Surrogate-model predictions

crystal & functional & remark & work of separation [J/m²] \\
\hline
I4/mmm VNi3(112) on P63/mmc Co(0001) & estimated r2SCAN+rVV10 & - & 5.29 \\
P-31m BaSb2O6(10-12) on R-3m CaCN2(01-12) & estimated r2SCAN+rVV10 & - & 0.97 \\
hexagonal Mg(10$\bar{1}$1)/rhombohedral LaCuO$_{2}$(11$\bar{2}$0) interface & estimated r2SCAN+rVV10 & this method failed a lab check: work of separation & 0.89 \\
rhombohedral NaLuS$_{2}$(10$\bar{1}$4)/cubic KMgF$_{3}$(100) interface & estimated r2SCAN+rVV10 & - & 0.86 \\
P21/m TaS3(10-1) on Cmcm V2B3(010) & estimated r2SCAN+rVV10 & - & 2.21 \\
Pm-3n Mo3Ga(110) on P21/c HfO2(10-1) & estimated r2SCAN+rVV10 & this method failed a lab check: work of separation & 2.42 \\
TaN(11$\bar{2}$0) [P$\bar{6}$2m]/cubic TbAs(100) interface & estimated r2SCAN+rVV10 & - & 1.35 \\
hexagonal Zr(10$\bar{1}$0)/cubic Mo$_{3}$Si(110) interface & estimated r2SCAN+rVV10 & - & 4.61 \\